Machine-learning estimates, not calculations

surrogate r2SCAN run on 4H-SiC, diffusion of the As_Si-Va_Si complex, neutral finished: migration barrier = 4.69 eV
ML-predicted r2SCAN run on C (Fd-3m), Ba migration by the interstitial mechanism, diamond-cubic, charge +2 finished: migration barrier = 2.97 eV
ML-estimated r2SCAN run on wurtzite AlN, diffusion of the Hf_Al-Va_Al complex, -2 charge state finished: migration barrier = 2.7 eV
surrogate r2SCAN run on CaF2 (Fm-3m), Br migration by the interstitial mechanism, fluorite-type, charge +1 finished: migration barrier = 1.19 eV
ML-r2SCAN run on zinc blende InP, Mo diffusing interstitially, neutral finished: migration barrier = 1.12 eV
ML-predicted HSE06 run on zinc blende BAs, Ta diffusing interstitially, +3 charge state finished: migration barrier = 2.57 eV
estimated HSE06 run on wurtzite BeO, In diffusing interstitially, +1 charge state finished: migration barrier = 0.93 eV
ML-predicted r2SCAN run on zinc blende AlAs, Ga diffusing interstitially, +1 charge state finished: migration barrier = 1.17 eV
surrogate r2SCAN run on rock salt TiN, diffusion of the B_N-Va_N complex finished: migration barrier = 4.11 eV
estimated HSE06 run on HfSiO4 (I41/amd), Ti migration by the interstitial mechanism, zircon-type, charge 0 finished: migration barrier = 0.8 eV
surrogate HSE06 run on zinc blende ZnTe, Mn diffusing interstitially, +1 charge state finished: migration barrier = 0.5 eV
estimated HSE06 run on rhombohedral YOF, Fe diffusing interstitially, +2 charge state finished: migration barrier = 2.36 eV
estimated r2SCAN run on Al2O3 (C2/m), Ag migration by the interstitial mechanism, θ-phase, charge 0 finished: migration barrier = 0.21 eV
estimated HSE06 run on zinc blende GaP, Sr diffusing interstitially, +2 charge state finished: migration barrier = 1.53 eV
ML-r2SCAN run on rhombohedral LiTaO3, Pt diffusing interstitially, neutral finished: migration barrier = 1.25 eV
ML-predicted HSE06 run on garnet Y3Al5O12, C diffusing interstitially, +4 charge state finished: migration barrier = 1.6 eV
estimated r2SCAN run on zinc blende CdTe, diffusion of the Y_Cd-Va_Cd complex, -1 charge state finished: migration barrier = 1.3 eV
estimated r2SCAN run on hexagonal La2O3, Ni diffusing interstitially, +1 charge state finished: migration barrier = 0.65 eV
ML-estimated HSE06 run on cuprite Cu2O, Br diffusing interstitially, -1 charge state finished: migration barrier = 0.27 eV
ML-HSE06 run on β-Ga2O3, diffusion of the La_Ga-Va_Ga complex, -3 charge state finished: migration barrier = 2.32 eV
ML-HSE06 run on zinc blende BN, K diffusing interstitially, +1 charge state finished: migration barrier = 1.88 eV
ML-HSE06 run on ordered crystalline InGaZnO4, B diffusing interstitially, -1 charge state finished: migration barrier = 1.66 eV
estimated HSE06 run on α-quartz SiO2, diffusion of the As_O-Va_O complex, +1 charge state finished: migration barrier = 4.02 eV
ML-predicted HSE06 run on bixbyite In2O3, diffusion of the C_O-Va_O complex, neutral finished: migration barrier = 1.99 eV
ML-predicted r2SCAN run on HfO2 (P21/c), Ru migration by the interstitial mechanism, monoclinic, charge +2 finished: migration barrier = 3.81 eV
surrogate r2SCAN run on tetragonal SnO, vanadium diffusing interstitially, +2 charge state finished: migration barrier = 0.9 eV
ML-estimated r2SCAN run on MgO (Fm-3m), Mn migration by the interstitial mechanism, rock-salt, charge +3 finished: migration barrier = 1 eV
surrogate r2SCAN run on rutile GeO2, Cr diffusing interstitially, neutral finished: migration barrier = 0.94 eV
ML-r2SCAN run on zinc blende ZnS, diffusion of the F_S-Va_S complex, +1 charge state finished: migration barrier = 2.46 eV
ML-r2SCAN run on Al (Fm-3m), As migration by the vacancy mechanism, fcc, on Al's site, paired with a vacancy of Al finished: migration barrier = 0.81 eV
estimated r2SCAN run on β-Si3N4, Sn diffusing interstitially, +1 charge state finished: migration barrier = 0.15 eV
surrogate HSE06 run on bulk 2H-MoS2, Ru diffusing interstitially, +2 charge state finished: migration barrier = 1.48 eV